Surrogate-model predictions

Q: What does ML-estimated r2SCAN+rVV10 give for a hexagonal YCo5 (0001)/cubic InP (100) junction (remark: this method failed a lab check: work of separation)?
A: The work of separation is 2.65 J/m^2.

Q: What does ML-estimated r2SCAN+rVV10 give for a cubic SrHg (110)/cubic Ag (110) junction?
A: The work of separation is 1.79 J/m^2.

Task: estimate the ML-estimated r2SCAN+rVV10 result for a cubic CoGa (110)/hexagonal ScB2 (10-11) junction.
Answer: work of separation 3 J/m^2

Q: What does ML-estimated r2SCAN+rVV10 give for a cubic Al (111)/tetragonal MgF2 (100) junction (remark: this method failed a lab check: work of separation)?
A: The work of separation is 0.23 J/m^2.

Q: What does ML-estimated r2SCAN+rVV10 give for a cubic Pd3Sn (111)/tetragonal TaO2 (101) junction?
A: The work of separation is 2.11 J/m^2.

Task: estimate the ML-estimated r2SCAN+rVV10 result for an orthorhombic Si2N2O (110)/orthorhombic CaNb2O6 (010) junction.
Answer: work of separation 2.2 J/m^2

Task: estimate the ML-estimated r2SCAN+rVV10 result for a cubic Yb (110)/tetragonal MoO2 (001) junction.
Answer: work of separation 2.09 J/m^2

Task: estimate the ML-estimated r2SCAN+rVV10 result for a cubic TiTc (100)/cubic Pt (100) junction.
Answer: work of separation 5.45 J/m^2